ML-r²SCAN+rVV10 gives amorphous Mg77Al16Si7 oxide (remark: a learned potential made the glass) a formation energy of -2.96 eV/atom.
ML-r²SCAN+rVV10 gives a-Zr₂₈.₅Ga₄.₁In₁.₇O₆₅.₇ (remark: a learned potential made the glass) a formation energy of -3.42 eV/atom.
ML-r²SCAN+rVV10 predicts that amorphous Y0.37Hf0.33Ge0.27La0.03O1.8 (remark: a learned potential made the glass) has a formation energy of -3.25 eV/atom.
ML-r²SCAN+rVV10 predicts that a-Zr₂₂.₁Ga₇.₄Al₃.₂Hf₂.₅O₆₄.₉ (remark: a learned potential made the glass) has a formation energy of -3.33 eV/atom.
ML-r²SCAN+rVV10 predicts that amorphous As39Ga18S43 (remark: a learned potential made the glass) has a formation energy of -0.26 eV/atom.
ML-r2SCAN meta-GGA gives amorphous Ti52W30B18 (remark: a learned potential made the glass) a formation energy of -0.01 eV/atom.
ML-r²SCAN+rVV10 predicts that a-Al₃₁.₄Y₇.₇B₆.₄O₂₇.₃N₂₇.₃ (remark: a learned potential made the glass) has a formation energy of -2.26 eV/atom.
ML-r²SCAN+rVV10 predicts that a-In₃₀.₄Ga₇.₂B₂.₄O₆₀ (remark: a learned potential made the glass) has a formation energy of -1.86 eV/atom.
ML-r²SCAN+rVV10 gives amorphous hafnium-silicon-tellurium (17 at.% Hf, 36 at.% Si and 47 at.% Te) (remark: a learned potential made the glass) a formation energy of -0.21 eV/atom.
ML-r²SCAN+rVV10 predicts that a-Sn₂₅.₈Al₇.₁Zn₂.₅O₆₄.₇ (remark: a learned potential made the glass) has a formation energy of -1.99 eV/atom.
ML-r²SCAN+rVV10 predicts that a-Sn₁₂.₅₉W₁₂.₅₉Zr₃.₂₂In₀.₈₈O₇₀.₇₂ (remark: a learned potential made the glass) has a formation energy of -2.15 eV/atom.
ML-r²SCAN+rVV10 gives amorphous Si73Hf27 oxynitride with 50% N (remark: a learned potential made the glass) a formation energy of -2.12 eV/atom.
ML-r²SCAN+rVV10 predicts that amorphous silver-tellurium (27 at.% Ag and 73 at.% Te) (remark: a learned potential made the glass) has a formation energy of 0.05 eV/atom.
ML-r²SCAN+rVV10 gives amorphous tantalum-hafnium-boron-nitrogen (27 at.% Ta, 21 at.% Hf, 31 at.% B and 21 at.% N, mass density 2.525 g cm⁻³) (remark: a learned potential made the glass) a formation energy of -0.72 eV/atom.
ML-r²SCAN+rVV10 predicts that a-SiC₀.₄₂₉ (mass density 2.229 g cm⁻³) (remark: a learned potential made the glass) has a formation energy of 0.34 eV/atom.
ML-r²SCAN+rVV10 gives amorphous Si64Y25B11 oxynitride with 20% N (remark: a learned potential made the glass) a formation energy of -2.73 eV/atom.